Estimates, from a fitted model

Columns: ML-estimated cell parameter a [ångströms]; ML-estimated bulk modulus [GPa]; ML-estimated average atomic volume [Å³]; ML-estimated Debye temperature [kelvin]
Cs2Ca2Mg3F12 (#198) 8.2, 50, 15.4, 370
Ge0.131Sn0.797Ni0.0043Mn0.0677S (#225) 9.6, 36.2, 25, 214
LiSr4(GaN2)3 (#229) 7.2, 97, 15.0, 417
Cu2ZnSn0.16Ge0.84Se4 (I-4) 5.64, 65, 22, 262
SrLiP2Pd2 (#164) 4.35, 82, 18.1, 296
SrHgPb (#194) 5.10, 36.7, 30, 152
Mn3Cu0.8Co0.2N0.93 (Pm-3m) 3.87, 128, 12.0, 434
Nd3Mg0.47Be0.03SiS7 (#173) 10.4, 67, 22, 304
Li2SCl6 (#225) 8.7, 18.7, 22, 236
MgRh2Sn (#225) 5.90, 160, 15.4, 351
Eu(GeIr)2 (#154) 4.69, 117, 18.4, 218
Sr1.92Ba0.08HoSbO6 (#225) 7.6, 147, 14.1, 458
Na2Mn3GaO8 (#227) 9.5, 110, 11.2, 477
CdBe(SPtAl)4 (I-4) 8.7, 128, 17.2, 267
Gd3Tl (#221) 4.86, 47.4, 29, 169
Mg4IrO6 (#167) 7.7, 163, 9.9, 537